Machine-learning estimates, not calculations

formula & theory & remark & work of separation W_sep [J m-2] \\
\hline
Fm-3m Ag(111) on Pm-3m CoAl(110) & ML-predicted r²SCAN+rVV10 & - & 2.53 \\
fcc Ag(100) on rhombohedral LiPb(10-11) & ML-predicted r²SCAN+rVV10 & - & 1.36 \\
Fd-3m ZnGa2O4(110) on F-43m AlSb(110) & ML-predicted r²SCAN+rVV10 & - & 1.56 \\
Sr(001)/Ca-terminated CaSnO3(010) interface & ML-predicted r²SCAN+rVV10 & this method failed a lab check: a work of adhesion's change between two substrates & 1.1 \\
Fddd TiSi2(001) on P21/c MoO2(10-1) & ML-predicted r²SCAN+rVV10 & - & 2.32 \\
rhombohedral ZnGeO3(0001) on orthorhombic Ag2SO4(001) & ML-predicted r²SCAN+rVV10 & - & 0.71 \\
I41md TaP(001) on P63/mmc Hf(0001) & ML-predicted r²SCAN+rVV10 & - & 4.88 \\
half-Heusler YPtSb(100) on tetragonal InGaSb2(100) [zincblende (110)] & ML-predicted r²SCAN+rVV10 & - & 1.15 \\